Estimates, from a fitted model

For each compound: ML-estimated room-temperature thermal conductivity [W/(m K)]; ML-estimated atomic volume Ω [Å³]
KZnBi = 2.11 32.1
Ba2BeZn13Se14S2 = 1.11 23.2
Cs3Cr2Sn6Cl21 = 0.464 28.9
BH4Br8O5F5 = 0.90 17.70
LaAlSe2O = 1.79 20.9
Zr0.81S1.4O0.6 = 4.02 17.97
Gd3RuO8 = 2.41 12.96
AlGaTe3 = 1.44 31.3
V2MnS6 = 5.4 17.80
Na0.94K0.06CuC2 = 6.3 18.07
YSnPd = 15.6 21.6
V2GaSb2 = 3.80 18.98
Tl9SbS6 = 0.384 27.8
Co2SiGa4O10 = 3.11 10.74
Cd0.15Mg0.85Te (space group F-43m) = 2.56 33.0
LaCo8Br5 = 2.04 18.62
Cu0.8096Li0.0704Ag0.1InTe2 = 1.87 29.9
AlGe3F15 = 2.20 13.80
InSbSe4 = 1.11 26.5
Rb3Bi2I6Cl3 = 0.236 40.8
Y1.97Al0.03TeS2 = 2.01 27.6
Ca2BIO3 = 2.79 17.92
Si0.87Ge0.13O2 = 3.87 12.74
SrCoBi = 1.85 26.7